Estimated by a model fitted to DFT

{"formula": "α-quartz SiO2", "sg": "P3221", "case": "Be on Si's site next to P on O's site", "xc": "surrogate HSE06", "pairing energy (Be_{Si}⁰ + P_{O}³⁺ -> (Be_{Si}–P_{O})³⁺, energy released on pairing) [eV]": 7.79}
{"formula": "monoclinic ZrHfO4", "sg": "Pc", "case": "defect pair of a Zr vacancy and Ca on the Hf site (V_{Zr}–Ca_{Hf}), ordered alloy phase", "xc": "ML-predicted HSE06", "pairing energy (Ca_{Hf}²⁻ + V_{Zr}²⁻ -> (Ca_{Hf}–V_{Zr})⁴⁻, energy released on pairing) [eV]": 0.08}
{"formula": "m-HfO2", "case": "defect pair of a F interstitial and Nb on the Hf site (F_{i}–Nb_{Hf})", "xc": "surrogate HSE06", "pairing energy (Nb_{Hf}⁰ + F_{i}¹⁻ -> (Nb_{Hf}–F_{i})¹⁻, energy released on pairing) [eV]": 0.14}
{"formula": "2H-MoS2", "sg": "P63/mmc", "case": "Na on Mo's site next to Sn on Mo's site", "xc": "ML-HSE06", "pairing energy (Fermi energy at the conduction band edge, energy released on pairing) [eV]": -1.24}
{"formula": "wurtzite GaN", "sg": "P63mc", "case": "Ca on Ga's site next to Sr on Ga's site", "xc": "ML-estimated HSE06", "pairing energy (Fermi energy at the valence band edge, energy released on pairing) [eV]": 0.53}
{"formula": "sinoite (Si2N2O)", "case": "defect pair of the O self-interstitial and an O-on-N antisite defect (O_{i}–O_{N})", "xc": "surrogate HSE06", "pairing energy (O_{N}¹⁺ + O_{i}⁰ -> (O_{N}–O_{i})¹⁺, energy released on pairing) [eV]": 0.72}
{"formula": "Si-I", "case": "defect pair of a Ti substitutional and a Pt substitutional (Ti_{Si}–Pt_{Si})", "xc": "ML-predicted HSE06", "pairing energy (Pt_{Si}²⁺ + Ti_{Si}⁰ -> (Pt_{Si}–Ti_{Si})²⁺, energy released on pairing) [eV]": 0.48}
{"formula": "wurtzite AlN", "case": "defect pair of Zr on the Al site and Fe on the Al site (Zr_{Al}–Fe_{Al})", "xc": "ML-predicted HSE06", "pairing energy (Fe_{Al}⁰ + Zr_{Al}¹⁺ -> (Fe_{Al}–Zr_{Al})¹⁺, energy released on pairing) [eV]": 0.09}
{"formula": "monoclinic ZnGaInO4", "sg": "P2/m", "case": "defect pair of a Na interstitial and N on the O site (Na_{i}–N_{O}), ordered alloy phase", "xc": "ML-HSE06", "pairing energy (Fermi energy at mid-gap, energy released on pairing) [eV]": -0.04}
{"formula": "4H-SiC", "case": "defect pair of an O interstitial and N on the Si site (O_{i}–N_{Si})", "xc": "surrogate HSE06", "pairing energy (Fermi energy at mid-gap, energy released on pairing) [eV]": 1.4}
{"formula": "α-Al2O3", "sg": "R-3c", "case": "As on O's site next to As on O's site", "xc": "ML-estimated HSE06", "pairing energy (Fermi energy at the valence band edge, energy released on pairing) [eV]": -2.97}
{"formula": "wurtzite BeO", "case": "defect pair of a Li interstitial and Hf on the Be site (Li_{i}–Hf_{Be})", "xc": "surrogate HSE06", "pairing energy (Hf_{Be}⁰ + Li_{i}¹⁺ -> (Hf_{Be}–Li_{i})¹⁺, energy released on pairing) [eV]": 1.03}